Task: estimate the ML-HSEsol result for RhP₂ in P2₁, #4 (remark: without LO-TO splitting).
Answer: top zone-centre optical mode 525 cm⁻¹

Q: What does ML-HSE06 give for MnTi₂O₆ in P4₂/mnm, #136?
A: The electronic part of the relative permittivity (εel) is 6.7.